Estimates, from a fitted model

# ML-estimated band-gap energy [electron-volts]
Sr2Ni0.76Zn0.24TeO6 = 3.86
Sr2MgN2 = 1.72
CdCl1.9Br0.1 (P42/mnm) = 5.70
YLiRb2Cl6 = 7.24
TiMg0.9Ni0.1O3 (R-3, No. 148) = 3.25
K2GeCu2S3.6O0.4 = 2.54
Sb2Pb2S5 = 1.40
CuLa2KSe4 = 1.83
KPd2Cl3 = 1.67
CuGa0.6In0.4S2 = 1.95
B6Sb = 2.88
Ce4GaBiS9 = 1.83
AlCuPO5 = 3.44
SrGeS3 = 3.04
Zn2BaGe3N6 = 3.08
Gd2S0.02Se0.98O2 = 3.64
RbErGeSe4 = 2.17
CsPbI1.8Br1.2 = 2.08
La4CaO7 = 5.23
beryllium phosphide (I41/acd, No. 142) = 1.65
CdAgSbS3 (C2/c, No. 15) = 1.90
PbSe0.85S0.15O3 = 3.92
Ag2Se0.02S0.98 = 1.03
Pd2Nd2O7 (Fd-3m, No. 227) = 1.32
ZnTl4Lu2Se2S4 = 1.73
InNdLa4Se9 = 1.54
Sr0.5Ba0.5O = 4.64
ZnLa2CaTeO4 = 2.91
Ba3Sn1.1Bi1.9Se8 = 0.98
As4Ga4MgSe = 1.59
Sn4Ag24BaTe18S3 = 0.61
LiZnAsO4 = 4.89